Estimates, from a fitted model

compound | ML-estimated band-gap energy [electronvolts]
InSb₀.₉₉Bi₀.₀₁ | 0.17
Sr₂CuO₂F₂ | 2.1
RbTa₀.₇₃Nb₀.₂₇O₃ | 3.4
O₇Ge₁.₈Si₀.₂Ho₂ (Fd3̄m) | 5.4
CaAgAs0.73P0.27 | 0.54
SiH10N4F6 | 7.9
Cu₀.₆₄Al₀.₉Se₂.₃₆ | 1.4
InAs₀.₉Ge₀.₁ | 0.44
Hg0.28Ba2Sr2Cu3.72O8.13 | 1.3
Ba₂O₇P₂Sb₂Se₃ | 2.7
Pd₂ZnSn₀.₄₅Ge₀.₅₅S₄ | 1.5
CsBaPS₄ | 4.0
Na2Ga2SiS6 | 3.6
Ba₄Ti₃S₁₀ | 0.52
Nb₂K₃AgSe₁₂ (P2₁/c) | 1.4
Zn₀.₆Hg₁.₄TeSe | 0.36